Estimates, from a fitted model

Columns: ML-estimated formation enthalpy [eV/atom]; ML-estimated melting point [kelvins]; ML-estimated bulk modulus [GPa]; ML-estimated Debye temperature [K]; ML-estimated thermal conductivity k [W/m·K]
CeTiO4 (I41/amd): -3.53 2107 185 463 5.9
Zr3Si: -0.63 2060 115 312 6.6
Ba3N2: -0.67 1203 36.7 164 1.12
MgC6: 0.11 1807 142 691 73
InGa2: -0.02 380 54 179 56
Ba2O(SO4): -2.69 1530 59 295 1.95
BH3N2: -0.50 485 17.0 439 5.6
CuTa2(H4O3)6: -1.32 616 30.3 381 1.86
Ba3Pd2: -0.51 949 23.6 134 0.76
Cu3O2 (P-421m, tetragonal): -0.65 1385 115 265 4.01
BiSe0.52S0.48I: -0.38 800 23.4 131 0.58
TbS3Rh: -1.42 1631 111 331 2.87
HoISe: -1.90 1641 23.8 156 1.95
Na5AgMoO6: -1.76 987 51 352 1.52
Ca5Rh: -0.21 893 24.6 220 30.1
TeBr5: -0.34 351 8.5 109 0.66
ErHoO3: -3.91 2518 158 401 2.96
MgO2: -2.08 1713 151 816 14.5
SiH3: 0.08 148 4.76 254 7.2
Ni0.85Cr0.2V1.8Se4: -0.75 1301 80 269 2.10
Eu2C9Cl3O9: -1.22 686 23.4 230 2.32
MgSeH8O8: -1.26 536 29.6 400 1.30
BiSeCl: -0.67 804 30.0 149 0.98
Cr3CoN: -0.27 1620 205 516 11.1
CaIrMo2O9: -1.99 1311 70 320 2.30
NaAgS: -0.70 1102 44.8 255 0.92
PtSe: -0.32 1503 104 192 11.3
Sn0.8Fe0.2S: -0.49 1011 40.7 237 0.88
CuSb: -0.03 805 71 241 36.8
BaSO3: -2.48 1314 52 295 2.42
BiS0.5Se0.5I: -0.38 800 23.4 131 0.58
NaLiO: -1.74 1261 62 631 6.3